Surrogate-model predictions

Within ML-predicted HSE06, a single In atom replacing Ga in the first coordination shell of a single Fe interstitial in zinc-blende GaAs is found to have a binding energy of the complex formed via In_Ga(0) + Fe_i(+1) → In_Ga–Fe_i(+1) of 0.02 eV. Within ML-predicted HSE06, bromine at an oxygen site next to a magnesium atom occupying a hafnium site in monoclinic HfO2 is found to have a binding energy (attraction positive) for Br_O(+1) + Mg_Hf(-2) → Br_O–Mg_Hf(-1) of 1.64 eV. Within surrogate HSE06, iodine on the oxygen site next to a hydrogen atom at an interstitial site in α-Al2O3 [R-3c] (remark: shallow levels aren't counted) is found to have a +2/0 ionization level above the VBM of 5.12 eV. In on C's site next to vanadium (V, which isn't a vacancy) on Si's site in 4H-SiC [P63mc] was studied in ML-predicted HSE06, where its E_bind (In_C⁰ + vanadium_Si⁺ → (In_C–vanadium_Si)⁺, > 0 is attractive) equals 1.43 eV.